Surrogate-model predictions

ML-predicted HSE06 run on α-Al2O3, C_i-K_i complex (remark: shallow levels aren't counted) finished: ε(0/-1) referenced to the valence band edge = 5.02 eV
ML-estimated HSE06 run on monoclinic HfO2 [P21/c], Ti on Hf's site next to interstitial H finished: binding energy of the pair in charge state 0 = 0.57 eV
estimated r2SCAN run on ZrO2, B(Zr) diffusing via V(Zr), q = -5, tetragonal finished: diffusion barrier = 2.52 eV